Surrogate-model predictions

We ran ML-predicted r²SCAN+rVV10 on a film of TaN(101̄0) (P6̄m2) on orthorhombic InI(111) (remark: this method failed a lab check: work of separation) and found that its separation work is 0.4 J/m^2.